Bi$_{2}$Sn$_{3}$Co$_{2}$Fe$_{5}$Mn$_{3}$Ti$_{5}$ (space group Pmmm) | ML-r2SCAN | energy of formation -0.1 eV per atom
Ba2Sr6PdAu (space group Fm-3m) | ML-r2SCAN | energy of formation -0.3 eV per atom